Estimates, from a fitted model

ML-estimated band gap [eV]
RuTe0.04S1.92 is 1.35
Mo0.8Re0.2S2 is 1.68
P6_3mc AlAs0.96Ge0.04 is 2.16
CsInO2 is 3.49
RbSmSi2Te6 is 1.17
LaY(SeO3)3 is 4.85
BaNb2V2O11 is 2.09
I-42d LiGa0.4In0.6Te2 is 1.83